Task: estimate the ML-r²SCAN result for cubic Be2Si3Te2As4P (I-43m) (remark: without LO-TO splitting).
Answer: ω_max(Γ) 558 cm^-1